Estimates from a network trained on simulations

* NaPSb$_{2}$ (C2/c, no. 15): ML-r2SCAN+rVV10 shifted to the HSE06 gap refractive index at 589 nm 4.02
* Rb$_{3}$Li$_{3}$Mn$_{2}$H$_{14}$ (P$\bar{1}$, no. 2): ML-r2SCAN shifted to the HSE06 gap refractive index at 589 nm 1.78